Estimated by a model fitted to DFT

InGaZnO4 (space group P2/m), K on Zn's site next to Mg on In's site, an ordered alloy / ML-predicted HSE / complex binding energy for K_Zn^{•} + Mg_In^{×} → (K_Zn–Mg_In)^{•} (> 0 is attractive): 0.71 eV
HZO (HfZrO4) (space group Pc, No. 7), F at the O position neighboring Ti at the Zr position, an ordered alloy / estimated HSE / complex binding energy for F_O^{•} + Ti_Zr′ → (F_O–Ti_Zr)^{×} (> 0 is attractive): 0.45 eV
monoclinic zirconia, S at the O position neighboring a N interstitial / ML-estimated HSE / complex binding energy for S_O′ + N_i′′ → (S_O–N_i)′′′ (> 0 is attractive): 0.14 eV
hexagonal gallium nitride, Re at the Ga position neighboring Re at the Ga position / ML-estimated HSE / complex binding energy for Re_Ga^{•} + Re_Ga^{••} → (Re_Ga–Re_Ga)^{•••} (> 0 is attractive): -0.51 eV
α-alumina (space group R-3c, No. 167), Ca at the Al position neighboring a F interstitial / ML-predicted HSE / complex binding energy for neutral defects (> 0 is attractive): 1.33 eV
disilicon dinitride oxide (Si2N2O) (space group Cmc2_1, No. 36), Ni at the Si position neighboring Y at the Si position / ML-predicted HSE / complex binding energy for neutral defects (> 0 is attractive): 1.03 eV
beta-silicon carbide, B at the C position neighboring Pt at the Si position / ML-predicted HSE / complex binding energy for B_C′ + Pt_Si^{×} → (B_C–Pt_Si)′ (> 0 is attractive): 1.01 eV
zircon (ZrSiO4), In at the Si position neighboring Ti at the Zr position / ML-HSE / complex binding energy for neutral defects (> 0 is attractive): 0.45 eV
wurtzite aluminum nitride (space group P6_3mc, No. 186), Na at the Al position neighboring Se at the N position / estimated HSE / complex binding energy for Fermi level at the conduction band minimum (> 0 is attractive): 1.25 eV
monoclinic hafnium oxide, Lu at the Hf position neighboring an O self-interstitial / ML-estimated HSE / complex binding energy for Fermi level at the conduction band minimum (> 0 is attractive): -0.13 eV
hexagonal boron nitride, Na at the B position neighboring a C interstitial / ML-HSE / complex binding energy for Na_B^{×} + C_i^{••} → (Na_B–C_i)^{••} (> 0 is attractive): 3.08 eV
β-silicon nitride, B at the Si position neighboring Cd at the Si position / surrogate HSE / complex binding energy for B_Si′ + Cd_Si′ → (B_Si–Cd_Si)′′ (> 0 is attractive): 0.08 eV
diamond cubic silicon (space group Fd-3m, No. 227), Bi at a substitutional site neighboring a Cl interstitial / ML-predicted HSE / complex binding energy for Fermi level in the middle of the gap (> 0 is attractive): -0.37 eV
quartz (silica) (space group P3_221, No. 154), Ga at the Si position neighboring Y at the Si position / ML-estimated HSE / complex binding energy for Fermi level at the valence band maximum (> 0 is attractive): 1.13 eV
wurtzite zinc oxide (space group P6_3mc, No. 186), La at the Zn position neighboring a H interstitial / ML-estimated HSE / complex binding energy for Fermi level in the middle of the gap (> 0 is attractive): -0.37 eV
c-indium oxide, Ga at the In position neighboring a Ni interstitial / ML-predicted HSE / complex binding energy for neutral defects (> 0 is attractive): 0.36 eV